Throughout this document, values are a machine-learned model's estimates of what the named functional would produce, not calculations or measurements. Some random noise has been added.

Result for substitutional Sr on the Zn site paired with one P atom in place of a host S atom at nearest-neighbour distance in ZnS (F-43m), surrogate HSE06 level, neutral complex binding energy: 0.4 eV.
In surrogate HSE06, the binding energy (cost of moving the two defects far apart, all species neutral) associated with ZrSiO4 (I41/amd) with the Au interstitial sitting right next to a single H interstitial is 2.48 eV.
Result for Fe at an interstitial site and C at a site normally held by Hf in adjacent positions in the hafnon, HfSiO4 lattice, surrogate HSE06 level, defect binding energy (pair and separate parts all uncharged, positive means bound): 4.3 eV.
The surrogate HSE06 data give the pair binding strength (energy by which the neutral pair lies below its separate neutral constituents) for a defect pair in rutile TiO2 with a single As atom replacing Ti next to As on the O sublattice as 1.77 eV.
Our surrogate HSE06 estimate of the neutral-pair binding energy (positive when the pair is more stable than its separate neutral parts) for the Zr interstitial trapped at a vacant O site in quartz-type GeO2 is 1.7 eV.
When a pair of adjacent defects in GaN comprising Br on the N sublattice and Cu substituting for Ga is treated with surrogate HSE06, the binding energy (drop in energy from two distant neutral defects to one neutral pair) is 4.3 eV.
Result for the 1NN complex of N occupying one O site with the Br_O substitutional defect in HfO2 (Pca21), surrogate HSE06 level, binding energy (cost of moving the two defects far apart, all species neutral): about 4.3 eV.
Surrogate HSE06 pair dissociation energy (energy needed to split the neutral pair into isolated neutral defects) for rutile TiO2 containing S occupying one O site and the Cl_i defect as nearest neighbours: about 1.1 eV.
For the binding energy (cost of moving the two defects far apart, all species neutral) of the 1NN complex of P substituting for Zr with the Zr monovacancy in monoclinic ZrO2, surrogate HSE06 yields 3.5 eV.
Based on surrogate HSE06, the neutral-state binding energy for the Co_i defect in the first coordination shell of an interstitial W atom in quartz-type GeO2 is estimated at 1.4 eV.
Note that the surrogate HSE06 complex binding energy (sum of the two neutral formation energies minus that of the neutral pair) for a single C interstitial and an extra Cr atom between lattice sites on neighbouring sites in HfO2 (Pca21) is 3.6 eV.
Result for Sc2O3 with an extra Pt atom between lattice sites sitting right next to the Sb_O substitutional defect, surrogate HSE06 level, neutral-state binding energy: 3.88 eV.
If surrogate HSE06 is used for H at a site normally held by O and the Cr interstitial in adjacent positions in the α-quartz SiO2 lattice, the resulting neutral-pair binding energy is about 2.8 eV.
If surrogate HSE06 is used for one Co atom in place of a host Sn atom adjacent to La at a site normally held by Sn in SnO, the resulting binding energy (energy released when two neutral defects form a neutral pair) is about 0.13 eV.
